# Approximate values from a learned model for possibly hypothetical materials (not simulated directly)

Within ML-r²SCAN, SnFeV (space group Cm) is found to have a modulus of elasticity in shear of 54 GPa. a-Hf₁₅.₃Si₁₁.₄Y₈O₆₅.₃ was studied in ML-r2SCAN+rVV10 (remark: a learned potential made the glass), where its energy of formation from the elements equals -3.5 eV atom⁻¹. CaPtTaP2 (space group R-3m) was studied in ML-r²SCAN, where its modulus of elasticity in shear equals 47 GPa. Sn2OF2 (space group C2/m) was studied in ML-r2SCAN and r2SCAN+rVV10, where its electronic contribution to the dielectric constant equals 4.3. Within ML-r2SCAN+U, Cs2LiUCl6 (space group Fm-3m) is found to have an average electron effective mass of 2.7 m₀. HfSc/a-ZrO₂ was studied in ML-r²SCAN (remark: a learned potential made the glass), where its work of separation with slabs frozen at the interface geometry equals 4.7 J m-2. Li2Mg3PoO6 (space group C2/m) was studied in ML-r²SCAN, where its mh equals 1.7 m₀. Pd on Cd's site in CdSiAsP (space group Cc) was studied in ML-DD-RSH-CAM (remark: further charges may be stable), where its charge-state transition level (0/−) referenced to the VBM equals 0.8 eV. a-Si–W–Al–O–N (16.5 at.% Si, 10.6 at.% W, 9.5 at.% Al, 31.7 at.% O and 31.7 at.% N) was studied in ML-r2SCAN with HSE06's shift (remark: a learned potential made the glass; this method failed a lab check), where its predicted Tauc-plot optical bandgap equals 3.6 eV. Bi₂YK₃S₆ (space group C2/m) was studied in ML-r2SCAN+rVV10, where its bulk modulus equals 47 GPa. The Se–Sm antisite pair in Sm₃SeC (space group Pm3̄m) (charge: 0) was studied in ML-r²SCAN, where its site-exchange energy for two neighboring atoms equals 5.2 eV. the (110) CrGa₂₀Sc₁₁O₄₈ surface (space group P1) (from the bulk band edges) was studied in ML-r²SCAN, where its E_vac − E_VBM equals 6.0 eV. a NiSi₂ (111) contact to 1L WS₂ was studied in ML-r2SCAN+rVV10 with HSE06 band edges (remark: this method failed a lab check), where its Schottky barrier Φn equals 0.7 eV. Within ML-r2SCAN+rVV10 with HSE06 band edges, V vacancy in YVCo2Sb2 (space group Pmn21) (remark: further charges may be stable) is found to have a charge-state transition level (+/0) referenced to the VBM of 0.5 eV. The Ca–Ge antisite pair in Ca₂GeS₄ (space group Pnma) (charge: 0) was studied in ML-r²SCAN, where its site-exchange energy for two neighboring atoms equals 3.2 eV. The Al_{Zn} defect in Zn₂SrO₃ (space group Immm) was studied in ML-HSE06 (remark: further charges may be stable), where its charge-state transition level (+/0) referenced to the VBM equals 3.0 eV. Within ML-r2SCAN+rVV10, CaGa₄O₇ (100) (C2/c) covered by YMg (111) (Pm3̄m) (remark: this method failed a lab check) is found to have an interface separation energy of 3.8 J m-2. Within ML-r2SCAN+rVV10 with HSE06 band edges, a film of In₂Se₃ (101̄0) (P6₁) on Cs₂PtC₂ (101̄0) (P3̄m1) is found to have a barrier height for holes going from the film to the substrate of -1.6 eV. a-Si₃₀.₃Sr₄.₅O₆₅.₂ was studied in ML-r²SCAN (remark: a learned potential made the glass), where its form. energy equals -3.0 eV atom⁻¹. Within ML-r2SCAN+rVV10 with HSE06 band edges, CoAl (110)/ZrO2-terminated BaZrO₃ (001) is found to have a Schottky barrier Φn of 1.7 eV. Within ML-r²SCAN, AlMgON (space group Pca2₁) is found to have a predicted E_gap of 3.7 eV. Within ML-r2SCAN+rVV10 with HSE06 band edges, HoTl (100) (Pm3̄m) on a BaO₂H₂ (0001) (P3̄m1) substrate (remark: this method failed a lab check; 4f levels left out) is found to have a Schottky barrier Φn of 0.4 eV. The O_{Br} defect in BiOBr (space group P4/nmm) was studied in ML-r2SCAN+rVV10 with HSE06 band edges (remark: further charges may be stable), where its charge-state transition level (0/−) referenced to the VBM equals 0.9 eV. Within ML-r²SCAN, Ni₉B metallic glass (remark: a learned potential made the glass; the modulus is about 15% above a fully relaxed glass's) is found to have a Young's modulus E of 126 GPa.